Estimated by a model fitted to DFT

| Crystal | Space group | System | Method | Remark | (+/0) defect level above the top of the valence band [eV] |
|---|---|---|---|---|---|
| β-Si3N4 | P63/m | In on Si's site next to interstitial K | ML-estimated HSE06 | shallow levels aren't counted | 0.02 |
| 3C-CSi | F-43m | Ge_{Si}-Be_{C} associate | ML-HSE06 | shallow levels aren't counted | 0.49 |